| Compound | Space group | Theory | Remark | Result |
|---|---|---|---|---|
| K2La2O7Sb2 | P-3m1 | ML-r2SCAN shifted to the HSE06 gap | - | direct optical absorption coefficient α at λ = 589 nm 0 per μm |
| OSe2Sn6Te3 | C2/m | ML-r2SCAN+rVV10 | - | reflectance at 633 nm 62 % |
| Nd2YCr3O12 | P3c1 | ML-r2SCAN+U | 4f moments left out | saturation magnetization 0.10 T |
| ZrNbPd | P4/nmm | ML-r2SCAN meta-GGA | - | density of electronic states at εF 0.70 per eV per atom |